# A fitted model's guesses for known or invented materials (not first-principles results)

H$_{25}$C$_{33}$N$_4$Cl$_3$ (space group P6$_3$/mcm), temperature: 300 | ML-r2SCAN+rVV10 | average lattice thermal conductivity κ$_L$ at 300 K without isotope scattering (Boltzmann transport equation, r2SCAN): 4.8 W/mK
CrTlF$_6$ (space group Fdd2), at a temperature of 300 K | ML-r2SCAN+U | lattice thermal conductivity κ$_{pure}$ of isotopically pure material: 1.99 W/mK
FeRbO$_2$ (space group Pbcm), at a temperature of 300 K | ML-r²SCAN | lattice thermal conductivity κ$_{pure}$ of isotopically pure material: 1.71 W/mK
ordered Mg$_{0.5}$Hg$_{0.5}$S (space group R3m), at a temperature of 300 K | ML-r²SCAN | lattice thermal conductivity κ$_{pure}$ of isotopically pure material: 2.75 W/mK
La2CuAlS5 (space group Cmc21), at 300 K | ML-r²SCAN | lattice thermal conductivity κ$_{pure}$ of isotopically pure material: 1.98 W/mK
GaInCaBaO$_5$ (space group Cmc2$_1$), at a temperature of 300 K | ML-r²SCAN | lattice thermal conductivity κ$_{pure}$ of isotopically pure material: 3.4 W/mK
RbCrMo2O8 (space group P-3m1), at 300 K | ML-r2SCAN+U | lattice thermal conductivity κ$_{pure}$ of isotopically pure material: 2.01 W/mK
BSe (space group R-3m), at 300 K | ML-r2SCAN+rVV10 | lattice thermal conductivity κ$_{pure}$ of isotopically pure material: 120 W/mK
NbSn$_3$Nd$_3$PbO$_{14}$ (space group C2/c) | ML-r²SCAN | average lattice thermal conductivity κ$_L$ at 300 K without isotope scattering (Boltzmann transport equation, r2SCAN): 1.60 W/mK
CaRuSiSe5 (space group Pca21), at 300 K | ML-r²SCAN | lattice thermal conductivity κ$_{pure}$ of isotopically pure material: 0.87 W/mK
GeTa$_2$O$_6$ (space group Cc), at a temperature of 300 K | ML-r²SCAN | lattice thermal conductivity κ$_{pure}$ of isotopically pure material: 5.7 W/mK
Nb$_6$YNd$_2$Cs$_3$O$_{21}$ (space group Immm), at a temperature of 300 K | ML-r²SCAN | lattice thermal conductivity κ$_{pure}$ of isotopically pure material: 2.55 W/mK
CuV$_3$SrGe$_3$O$_{14}$ (space group Cmcm), at a temperature of 300 K | ML-r²SCAN | lattice thermal conductivity κ$_{pure}$ of isotopically pure material: 2.89 W/mK
CrLaF$_6$ (space group R$\bar{3}$), at a temperature of 300 K | ML-r2SCAN+U | lattice thermal conductivity κ$_{pure}$ of isotopically pure material: 1.83 W/mK
WCaO$_4$ (space group P2$_1$/c), at a temperature of 300 K | ML-r²SCAN | lattice thermal conductivity κ$_{pure}$ of isotopically pure material: 2.40 W/mK
FeScF6 (space group P-1), at 300 K | ML-r2SCAN+U | lattice thermal conductivity κ$_{pure}$ of isotopically pure material: 3.4 W/mK
ScO$_4$I (space group Pnma), at a temperature of 300 K | ML-r²SCAN | lattice thermal conductivity κ$_{pure}$ of isotopically pure material: 2.91 W/mK
SnCr$_2$BaS$_5$ (space group P2$_1$) | ML-r²SCAN | average lattice thermal conductivity κ$_L$ at 300 K without isotope scattering (Boltzmann transport equation, r2SCAN): 0.92 W/mK
K2Ca2(SO4)3 (space group P212121), at 300 K | ML-r²SCAN | lattice thermal conductivity κ$_{pure}$ of isotopically pure material: 0.75 W/mK
CaTe$_2$ (space group I4/mcm) | ML-r²SCAN | average lattice thermal conductivity κ$_L$ at 300 K without isotope scattering (Boltzmann transport equation, r2SCAN): 1.99 W/mK
SrCa$_2$As$_2$O$_8$ (space group R$\bar{3}$) | ML-r²SCAN | average lattice thermal conductivity κ$_L$ at 300 K without isotope scattering (Boltzmann transport equation, r2SCAN): 1.40 W/mK
glaserite-type Rb$_{1.5}$Na$_{0.5}$RuO$_4$, at a temperature of 300 K | ML-r²SCAN | lattice thermal conductivity κ$_{pure}$ of isotopically pure material: 0.68 W/mK
ScMg$_3$N$_3$ (space group P6$_3$/mcm) | ML-r²SCAN | average lattice thermal conductivity κ$_L$ at 300 K without isotope scattering (Boltzmann transport equation, r2SCAN): 10.2 W/mK
CsSbO2 (space group C2/c), at 300 K | ML-r²SCAN | lattice thermal conductivity κ$_{pure}$ of isotopically pure material: 1.51 W/mK
SrIn2Se4 (space group Fd-3m), at 300 K | ML-r2SCAN+rVV10 | lattice thermal conductivity κ$_{pure}$ of isotopically pure material: 1.13 W/mK
ZrZnSb$_2$O$_8$ (space group P2), at a temperature of 300 K | ML-r²SCAN | lattice thermal conductivity κ$_{pure}$ of isotopically pure material: 7.0 W/mK
Ag2InGaSe4 (space group I-42m) | ML-r²SCAN | average lattice thermal conductivity κ$_L$ at 300 K without isotope scattering (Boltzmann transport equation, r2SCAN): 0.84 W/mK
ordered Ba$_{1.5}$Ca$_{1.5}$BiN (space group P6$_3$/mmc), at a temperature of 300 K | ML-r2SCAN+rVV10 | lattice thermal conductivity κ$_{pure}$ of isotopically pure material: 1.69 W/mK
cotunnite SrF$_2$, at a temperature of 300 K | ML-r²SCAN | lattice thermal conductivity κ$_{pure}$ of isotopically pure material: 2.60 W/mK
Be$_4$LiP$_3$ (space group I$\bar{4}$m2) | ML-r²SCAN | average lattice thermal conductivity κ$_L$ at 300 K without isotope scattering (Boltzmann transport equation, r2SCAN): 11.5 W/mK
NiAgF$_3$ (space group Cmcm), at a temperature of 300 K | ML-r2SCAN+U | lattice thermal conductivity κ$_{pure}$ of isotopically pure material: 3.09 W/mK
Tl2I3Br3 (space group P-421c), at 300 K | ML-r2SCAN+rVV10 | lattice thermal conductivity κ$_{pure}$ of isotopically pure material: 0.240 W/mK